Estimated by a model fitted to DFT

C2/m Ti8Se3(001) on P4/mmm FePt(100) by ML-r2SCAN+rVV10 → work of separation (WoS) 4.18 J/m²
cubic Laves phase YPt2 (100) deposited on hexagonal Nb4AlC3 (0001) by ML-r2SCAN+rVV10 → work of separation (WoS) 3.99 J/m²
trigonal NiTe2 (0001) deposited on hexagonal Nb3S4 (10-10) by ML-r2SCAN+rVV10 → work of separation (WoS) 1.26 J/m²
rhombohedral RbTmO2 (10-14) deposited on orthorhombic CaCl2 (010) by ML-r2SCAN+rVV10 → work of separation (WoS) 0.52 J/m²
cubic LaB6 (111) deposited on trigonal NiTe2 (0001) by ML-r2SCAN+rVV10 → work of separation (WoS) 0.7 J/m²
cubic SrTiO3 (100) deposited on monoclinic Sc2Si2O7 (110) by ML-r2SCAN+rVV10 → work of separation (WoS) 1.33 J/m²
P6/mmm ZrB2(10-11) on P-3m1 MgO2H2(0001) by ML-r2SCAN+rVV10 (remark: this method failed a lab check: work of separation) → work of separation (WoS) 0.68 J/m²
I41/amd Mo2N(101) on I4/mmm K2UO4(001) by ML-r2SCAN+rVV10 (remark: this method failed a lab check: work of separation) → work of separation (WoS) 1.8 J/m²
tetragonal W2B (101) deposited on β′-TaRu (110) by ML-r2SCAN+rVV10 → work of separation (WoS) 5.66 J/m²
Pm-3m FeCo(110) on P63/mcm Hf5Ge3(10-11) by ML-r2SCAN+rVV10 → work of separation (WoS) 3.86 J/m²
Cu (001) on TiB (210) (FeB type) by ML-r2SCAN+rVV10 (remark: this method has passed no lab check, and failed one on pairs that react) → interfacial cleavage energy 3.65 J/m²
monoclinic MoO2 (10-1) deposited on fcc Au (110) by ML-r2SCAN+rVV10 → work of separation (WoS) 0.75 J/m²